a two-layer TiC2N2S2 slab was studied in ML-r²SCAN+rVV10 (remark: this method failed a lab check), where its work of separation equals 0.237 J m⁻².

Within ML-r²SCAN+rVV10, a two-layer TaPd2Se3 slab (remark: this method failed a lab check) is found to have a work of separation of 0.368 J m⁻².

Within ML-r²SCAN+rVV10, a two-layer ThZrS6 slab (remark: this method failed a lab check) is found to have a work of separation of 0.303 J m⁻².

BL ZnSc2Te4 (SG #160) was studied in ML-r²SCAN+rVV10 (remark: this method failed a lab check), where its work of separation equals 0.300 J m⁻².

bilayer CrAg2Se4 was studied in ML-r²SCAN+rVV10 (remark: this method failed a lab check), where its work of separation equals 0.347 J m⁻².

Within ML-r²SCAN+rVV10, a two-layer MnAsO3(H2O) slab (remark: this method failed a lab check) is found to have a work of separation of 0.414 J m⁻².

bilayer ReSeS was studied in ML-r²SCAN+rVV10 (remark: this method failed a lab check), where its work of separation equals 0.333 J m⁻².

bilayer NiBr2 was studied in ML-r²SCAN+rVV10 (remark: this method failed a lab check), where its work of separation equals 0.220 J m⁻².

Within ML-r²SCAN+rVV10, a two-layer NbFeTe2 slab (remark: this method failed a lab check) is found to have a work of separation of 0.356 J m⁻².

a two-layer ZrTiTe4 slab was studied in ML-r²SCAN+rVV10 (remark: this method failed a lab check), where its work of separation equals 0.343 J m⁻².

a two-layer ScCuP2Se6 slab was studied in ML-r²SCAN+rVV10 (remark: this method failed a lab check), where its work of separation equals 0.265 J m⁻².

a two-layer LiAsH2O2 slab was studied in ML-r²SCAN+rVV10 (remark: this method failed a lab check), where its work of separation equals 0.193 J m⁻².